Machine-learning estimates, not calculations

surrogate HSE06 predicts that the -3 state of Na(B) diffusing via V(B) in BAs (F-43m) (zinc-blende) has an activation energy for migration of 3.88 eV.
estimated HSE06 gives Sc on In's site next to Sc on In's site in zinc-blende InP (F-43m) a E_B (neutral) of -0.02 eV.
ML-predicted HSE06 gives a complex of barium substituting for zirconium and an extra, interstitial manganese atom in monoclinic ZrO2 a binding energy for Ba_Zr(0) + Mn_i(+3) → Ba_Zr–Mn_i(+3) of 0.95 eV.
ML-predicted HSE06 gives interstitial Ge beside Ca at a Ge site in α-quartz GeO2 (remark: shallow levels aren't counted) a 0/-2 level relative to the VBM of 5.25 eV.
ML-estimated HSE06 predicts that the La_Hf substitutional defect directly beside a single P atom replacing Hf in monoclinic HfO2 has an energy gain upon La_Hf(-1) + P_Hf(+1) → La_Hf–P_Hf(0) of 0.92 eV.
surrogate HSE06 predicts that a single B atom replacing Hf directly beside C at a site normally held by Si in zircon-type HfSiO4 has a binding energy (positive if they attract) (between neutral defects) of 1.36 eV.
ML-estimated HSE06 predicts that B on Ga's site next to Na on Ga's site in zinc-blende GaP has a binding energy of the pair in charge state 0 of 0.5 eV.
surrogate HSE06 gives the P_B-P_N pair in h-BN (P63/mmc) a pair binding energy (P_B(0) + P_N(0) → P_B–P_N(0)) of 2.02 eV.
ML-predicted HSE06 predicts that the Sc_Al-Zr_Al pair in wurtzite AlN (P63mc) has a binding energy for Sc_Al(0) + Zr_Al(0) → Sc_Al–Zr_Al(0) of 0.35 eV.
estimated r2SCAN predicts that W_Al bound to a nearest-neighbour Al vacancy carrying total charge -2 in θ-Al2O3 has an energy barrier for diffusion (excluding formation) of 2.97 eV.
ML-estimated HSE06 gives Hf occupying one Mg site immediately neighbouring one F atom in place of a host O atom in rock-salt MgO an energy gain upon F_O(+1) + Hf_Mg(+2) → F_O–Hf_Mg(+3) of -1.14 eV.
ML-predicted r2SCAN predicts that the +2 state of Fe atom at an interstitial site in ZnO (wurtzite) has an energy barrier for diffusion (excluding formation) of 0.95 eV.
ML-predicted HSE06 predicts that the Zr_Be-V_Be complex in wurtzite BeO (P63mc) has a binding energy (positive if they attract) (Zr_Be(+2) + v_Be(0) → Zr_Be–v_Be(+2)) of 1.17 eV.
estimated r2SCAN gives Zr_int carrying total charge +2 in ZnS (F-43m) (zinc-blende) a migration barrier of 1.18 eV.
surrogate HSE06 gives the Al_Si-V_Si complex in c-Si a binding energy for Al_Si(-1) + v_Si(-1) → Al_Si–v_Si(-2) of 0.83 eV.
estimated HSE06 predicts that one Mo atom in place of a host Ga atom adjacent to substitutional As on the O site in β-Ga2O3 has a complex binding energy for total charge +1 of 1.01 eV.
ML-predicted HSE06 predicts that a complex of Si in place of one C atom and interstitial Mn in C (Fd-3m) has a binding energy at E_F = the valence band's top of 0.4 eV.
estimated HSE06 predicts that one Cr atom in an interstitial position immediately neighbouring O substituting for Ge in diamond-cubic Ge (remark: shallow levels aren't counted) has a transition level below conduction band (+1/0) of 0.62 eV.
surrogate HSE06 predicts that Mg on Hf's site next to Sb on Zr's site in HfZrO4 (Pc) (an ordered alloy) has a stabilization energy of the pair in Mg_Hf(0) + Sb_Zr(+1) → Mg_Hf–Sb_Zr(+1) of 0.39 eV.
ML-HSE06 predicts that P on the O sublattice as a nearest neighbour of Si at a site normally held by Al in rhombohedral LaAlO3 has a binding energy of the complex formed via P_O(+7) + Si_Al(+1) → P_O–Si_Al(+8) of -0.83 eV.
ML-estimated HSE06 gives a single Sc atom replacing Ge directly beside C at a site normally held by Si in zinc-blende SiGe (F-43m) (an ordered alloy) a complex binding energy, C_Si(0) + Sc_Ge(-1) → C_Si–Sc_Ge(-1) of 0.67 eV.
ML-predicted HSE06 predicts that a nearest-neighbor pair of a Fe atom at an interstitial site and Zr substituting for La in hexagonal La2O3 (remark: shallow levels aren't counted) has a +1/-1 thermodynamic level (from VBM) of 4.7 eV.
ML-predicted HSE06 predicts that Mg on Si's site next to Se on O's site in alpha-quartz SiO2 (P3221) has a fixed-charge binding energy (q = -1) of 2.27 eV.
ML-predicted HSE06 predicts that C on As's site next to Mg on In's site in CuAu-I ordered InGaAs2 (P-4m2) (an ordered alloy) (remark: shallow levels aren't counted) has a thermodynamic charge transition level (-1/-2) from the valence band of 0.15 eV.